# Predictions of a model fitted to DFT for known or invented materials (not calculations)

ML-r²SCAN run on Mn3Ta on amorphous Al2O3 (remark: a learned potential made the glass) finished: ideal work of separation with unrelaxed surfaces = 2.63 J/m^2
ML-r2SCAN with HSE06 band edges run on As3 Sb1 Si2 Zn2 [C2, No. 5], Mn substituting for Zn (remark: further charges may be stable) finished: (-/0) charge transition level above the VBM = 1.22 eV